Values estimated by a neural network.

[ML-r²SCAN] NiCuSb2 (10-13) surface [P-3m1]: surface energy per unit area = 0.84 J/m2